{"formula": "InxGa1−xAs (x = 0.8125)/MgTe heterojunction on GaAs(001)", "xc": "ML-HSE06 + spin-orbit coupling", "remark": "this method failed a lab check", "ΔE_c (second layer relative to the first layer) [eV]": 0.97}
{"formula": "In0.25Ga0.75As0.1875Sb0.8125/HgxZn1−xSe (x = 0.5) heterojunction on InP(001)", "xc": "ML-HSE06 + spin-orbit coupling", "remark": "this method failed a lab check", "ΔE_c (second layer relative to the first layer) [eV]": -0.78}